Surrogate-model predictions

ML-HSE06 predicts that Sn on Si's site next to Zn on C's site in 4H-SiC (P63mc) has a binding energy (energy released on pairing) for Sn_Si[0] + Zn_C[+1] → (Sn_Si-Zn_C)[+1] of 0.29 eV.
estimated HSE06 predicts that the Re_La-C_O complex in hexagonal lanthanum sesquioxide has a binding energy (energy released on pairing) for C_O[+4] + Re_La[+2] → (C_O-Re_La)[+6] of 0.35 eV.
ML-estimated r2SCAN predicts that the Sr–vacancy pair moving on the Al sublattice in monoclinic Al₂O₃ (aluminum(III) oxide) (C2/m, monoclinic) (θ-phase, q = -4) has a migration barrier of 2.83 eV.
surrogate r2SCAN gives Sᵢ diffusion in hexagonal GaN (gallium mononitride) (P6₃mc, hexagonal) (wurtzite, q = -2) a migration barrier of 1.27 eV.
ML-HSE06 predicts that the Coᵢ-Lu_Si complex in elemental silicon-I has a binding energy (energy released on pairing) for Lu_Si[+1] + Coᵢ[+1] → (Lu_Si-Coᵢ)[+2] of 0.36 eV.
surrogate r2SCAN gives the Cd–vacancy pair moving on the Ga sublattice in cubic GaAs (gallium monoarsenide) (F4̄3m, cubic) (zinc-blende, q = -4) a migration barrier of 2.05 eV.
ML-predicted HSE06 gives the Ti_Zn-Ba_In complex in monoclinic InGaZnO₄ (indium gallium zinc oxide) (P2/m, monoclinic) (ordered alloy phase) a binding energy (energy released on pairing) for neutral pair from neutral constituents of 2.95 eV.
ML-HSE06 predicts that Ga on Ge's site next to interstitial Cl in diamond-cubic Ge (Fd-3m) has a binding energy (energy released on pairing) for neutral pair from neutral constituents of 1.32 eV.
ML-HSE06 predicts that C on In's site next to Zr on In's site in bixbyite In2O3 (Ia-3) has a binding energy (energy released on pairing) for C_In[+2] + Zr_In[+1] → (C_In-Zr_In)[+3] of -0.1 eV.
ML-estimated HSE06 predicts that the Fᵢ-Cᵢ complex in zinc-blende Si₀.₅Ge₀.₅ (ordered alloy phase) (remark: shallow levels aren't counted) has a donor level (+1/0) above Ev of 0.4 eV.
surrogate r2SCAN predicts that Ruᵢ diffusion in cubic BN (boron nitride) (F4̄3m, cubic) (zinc-blende, q = +2) has a migration barrier of 2.83 eV.
ML-predicted r2SCAN predicts that Snᵢ diffusion in orthorhombic YF₃ (yttrium(III) fluoride) (Pnma, orthorhombic) (orthorhombic, q = 0) has a migration barrier of 0.75 eV.
ML-r2SCAN predicts that Biᵢ diffusion in cubic MgO (magnesium monoxide) (Fm3̄m, cubic) (rock-salt, q = +1) has a migration barrier of 1.08 eV.
ML-predicted HSE06 predicts that the Hf_Zn-Cl_O complex in wurtzite zinc monoxide has a binding energy (energy released on pairing) for Cl_O[+1] + Hf_Zn[+2] → (Cl_O-Hf_Zn)[+3] of -1.31 eV.
ML-estimated HSE06 predicts that the Sc_Ti-Ca_Sr complex in tetragonal strontium titanium trioxide (I4/mcm, tetragonal) has a binding energy (energy released on pairing) for Ca_Sr[0] + Sc_Ti[−1] → (Ca_Sr-Sc_Ti)[−1] of -0.17 eV.
ML-HSE06 predicts that In on Hf's site next to interstitial Fe in monoclinic HfO2 (P21/c) has a binding energy (energy released on pairing) for In_Hf[−1] + Feᵢ[+2] → (In_Hf-Feᵢ)[+1] of 0.81 eV.
surrogate HSE06 predicts that a vacancy of O next to interstitial Ge in alpha-quartz GeO2 (P3121) has a binding energy (energy released on pairing) for Fermi level in the middle of the gap of 1.43 eV.
ML-HSE06 gives the Ti_Zr-Ga_Zr complex in monoclinic ordered Hf₀.₅Zr₀.₅O₂ (Pc, monoclinic) (ordered alloy phase) a binding energy (energy released on pairing) for Fermi level at the host's own trapped hole's level of 0.14 eV.
ML-estimated HSE06 gives Be on In's site next to Y on In's site in zinc-blende InP (F-43m) a binding energy (energy released on pairing) for neutral pair from neutral constituents of 0.1 eV.
ML-r2SCAN predicts that Fᵢ diffusion in cubic TaC (tantalum(IV) carbide) (Fm3̄m, cubic) (rock-salt) has a migration barrier of 1.15 eV.
ML-estimated r2SCAN gives interstitial vanadium diffusion in rhombohedral YOF (yttrium oxide fluoride) (R3̄m, rhombohedral) (rhombohedral, q = +5) a migration barrier of 2.04 eV.
estimated HSE06 gives the Liᵢ-Clᵢ complex in diamond (carbon) a binding energy (energy released on pairing) for Clᵢ[−1] + Liᵢ[+1] → (Clᵢ-Liᵢ)[0] of 2.99 eV.
estimated HSE06 gives Taᵢ diffusion in rhombohedral LaAlO₃ (lanthanum aluminium oxide) (R3̄c, rhombohedral) (rhombohedral, q = +3) a migration barrier of 1.85 eV.
estimated r2SCAN predicts that Tiᵢ diffusion in cubic ZnSe (zinc monoselenide) (F4̄3m, cubic) (zinc-blende, q = +1) has a migration barrier of 1.34 eV.
surrogate HSE06 gives C on O's site next to Si on Y's site in cubic Y2O3 (Ia-3) a binding energy (energy released on pairing) for C_O[+4] + Si_Y[+1] → (C_O-Si_Y)[+5] of 1.9 eV.
ML-predicted HSE06 predicts that the Coᵢ-Mo_Be complex in α-beryllium monoxide (remark: shallow levels aren't counted) has a transition level (+4/+3) above Ev of 2.47 eV.
ML-predicted HSE06 predicts that the Mg_Al-As_N complex in w-aluminium nitride has a binding energy (energy released on pairing) for As_N[+3] + Mg_Al[0] + h⁺ → (As_N-Mg_Al)[+4] of 2.75 eV.
estimated HSE06 gives the Zn_Hf-As_Si complex in zircon-type hafnium(IV) silicate a binding energy (energy released on pairing) for neutral pair from neutral constituents of 5 eV.
ML-predicted r2SCAN predicts that Hᵢ diffusion in tetragonal TiO₂ (titanium(IV) oxide) (I4₁/amd, tetragonal) (anatase, q = -1) has a migration barrier of 0.71 eV.
ML-HSE06 predicts that the V_Si-S_O complex in tetragonal ZrSiO₄ (zirconium(IV) silicate) (I4₁/amd, tetragonal) has a binding energy (energy released on pairing) for S_O[+2] + V_Si[0] → (S_O-V_Si)[+2] of 6.56 eV.
ML-r2SCAN predicts that Zrᵢ diffusion in hexagonal WS₂ (tungsten(IV) sulfide) (P6₃/mmc, hexagonal) (bulk 2H, q = +4) has a migration barrier of 1.44 eV.
ML-predicted HSE06 predicts that the V_O-Li_Si complex in alpha-quartz silicon(IV) oxide has a binding energy (energy released on pairing) for Fermi level in the middle of the gap of 4.23 eV.